# A fitted model's guesses for materials that may not exist (not first-principles results)

triclinic C15H18N2O2S in P-1, oxygen monovacancy by ML-r2SCAN+rVV10 with HSE06 band edges (remark: further charges may be stable) -> (0/+) level relative to the valence band maximum 0.35 eV
strontium magnesium molybdenum oxide double perovskite in P21/c, chlorine-for-oxygen substitution by ML-r2SCAN with HSE06 band edges (remark: further charges may be stable) -> (0/+) level relative to the valence band maximum 3.04 eV
Be2GeS4 in Pnma, S on Ge's site by ML-r2SCAN with HSE06 band edges (remark: further charges may be stable) -> (0/+) level relative to the valence band maximum 1.07 eV
tetragonal AlAs4GaGeHg in I-4, germanium monovacancy by ML-HSE06 (remark: further charges may be stable) -> (0/+) level relative to the valence band maximum 0.35 eV
monoclinic Ag3In4LiS7Se in C2, indium monovacancy by ML-r2SCAN with HSE06 band edges (remark: further charges may be stable) -> (0/+) level relative to the valence band maximum 0.50 eV
LiCl·H2O in Cmcm, N on O's site by ML-DD-RSH-CAM (remark: further charges may be stable) -> (0/+) level relative to the valence band maximum 3.79 eV
tetragonal Ag2O2Sr in I41/amd, hydrogen interstitial by ML-DD-RSH-CAM (remark: further charges may be stable) -> (0/+) level relative to the valence band maximum 2.94 eV
Bi2S3 in Pnma, Hf on Bi's site by ML-r2SCAN+rVV10 with HSE06 band edges (remark: further charges may be stable) -> (0/+) level relative to the valence band maximum 1.96 eV